Li2CsBrS4 (Pbcm, orthorhombic) was studied in ML-DFT-r2SCAN, where its energy of formation equals -1.0 eV per atom.
Within ML-r2SCAN+U, ordered KMg4.5Cd0.5V3O13 (Pm, monoclinic) is found to have a shear modulus of 48 GPa.
Within ML-r2SCAN+rVV10, B0.56Si0.44O0.772N0.632 glass (remark: a learned potential made the glass) is found to have a density of 2.2 g/cm³.
Within ML-r2SCAN+U, Mn3RhO6 (R3, rhombohedral) is found to have a predicted band gap of 0.5 eV.
Na5Gd2Tm3Zn3W3O22 (P21) was studied in ML-DFT-r2SCAN, where its energy of formation equals -2.7 eV per atom.
a PtPb4 contact on diamond(111) was studied in ML-DFT-r2SCAN, where its interface energy equals 3.9 J/m².
Mn3OF5 (C2/m) was studied in ML-PBEsol+U, where its static permittivity equals 9.
BaLu on an a-SiO2 substrate was studied in ML-DFT-r2SCAN (remark: a learned potential made the glass), where its unrelaxed work of separation equals 2.9 J/m².
Within ML-DFT-r2SCAN, 42.5SnO2-32.5WO3-15Al2O3-10In2O3 glass (mol%) (remark: a learned potential made the glass) is found to have a static dielectric constant of 12.
Within ML-r2SCAN+rVV10, a (010) slab of thorium diselenide (Pnma, orthorhombic) is found to have a surface energy of 0.7 J/m².
Within ML-HSE06 with spin-orbit coupling where it matters, averaged at 300 K, over all directions, Cu3V2O6 (C2/m) (carriers: holes) is found to have a mean hole mass in HSE06 of 2.6 mₑ.
Within ML-r2SCAN+rVV10, BiSr3Br3 (I4_132, cubic) is found to have a hole mass of 1.5 m_e.
PtNiMn4 (Pmmm, orthorhombic) was studied in ML-DFT-HSE06, where its predicted band gap equals 0.0 eV.
Within ML-DFT-r2SCAN, V3La on an a-HfO2 substrate (remark: a learned potential made the glass) is found to have a unrelaxed work of separation of 2.8 J/m².
Within ML-DFT-r2SCAN, niobium pentoxide (P-1, triclinic) is found to have a hole mass of 4 m_e.
Within ML-DFT-r2SCAN, Y4MnMg (I4/mcm, tetragonal) is found to have a predicted band gap of 0.0 eV.